| Formula | Symmetry | Case | Functional | Remark | Result |
|---|---|---|---|---|---|
| FeAsSe | P21/c | - | ML-DFT-HSE06 | - | electronic permittivity 18.3 |
| non-crystalline Bi0.53Ta0.47O1.97 | - | - | ML-DFT-r2SCAN | a learned potential made the glass | static dielectric constant 25.9 |
| Pbcm CaNb2O4(100) on I4/mmm Sr2TiO4(001) | - | - | ML-r2SCAN+rVV10 with HSE06 band edges | - | valence offset (film less substrate) 2.87 eV |
| HoAs (100)/InBi (001) | - | - | ML-r2SCAN+rVV10 | this method failed a lab check | work of separation 0.54 J/m² |
| CsAuCl3 (001)/Sr2NBr (10-14) heterojunction | - | - | ML-r2SCAN+rVV10 with HSE06 band edges | - | valence offset (film less substrate) -0.38 eV |
| Cd(OH)2 homobilayer | - | - | ML-r2SCAN+rVV10 | this method failed a lab check | work of separation 0.549 J/m² |
| CuS2 (100) on a LaVO4 (001) substrate | - | - | ML-r2SCAN+rVV10 with HSE06 band edges | this method failed a lab check | electron barrier 2.09 eV |
| Rb2NaFeCl6 | Fm-3m, #225 | 300 K | ML-r2SCAN+U+rVV10 | - | isotopically pure lattice thermal conductivity 0.80 W/(m K) |
| Cu(111) on Ta2C(01−12) (anti-CdI2 structure) | - | - | ML-r2SCAN+rVV10 | this method failed a lab check | work of separation 3.42 J/m² |
| non-crystalline Si0.37Zr0.37Hf0.16Ta0.1O2.05 | - | - | ML-DFT-r2SCAN | a learned potential made the glass | static dielectric constant 12.4 |
| WNi3P4(010) slab | C2/m, #12 | - | ML-RPBE | - | adsorption energy of O by RPBE -0.01 eV |
| La3Se | R-3m | (10-11) surface | ML-r2SCAN+rVV10 | - | work function 2.85 eV |
| BaMgAl2Ga2Pd2 | R3m, #160 | - | ML-DFT-r2SCAN | - | estimated band gap 0.00 eV |
| LaRe3O12 | P63/m, #176 | - | ML-DFT-HSE06 | - | estimated band gap 5.31 eV |
| YMg4S5 | I4/mmm | - | ML-DFT-r2SCAN | - | energy of formation -1.71 eV per atom |
| P4/nmm ThOTe(001) on F-43m ErNiSb(110) | - | - | ML-r2SCAN+rVV10 with HSE06 band edges | 4f levels left out | valence offset (film less substrate) -0.74 eV |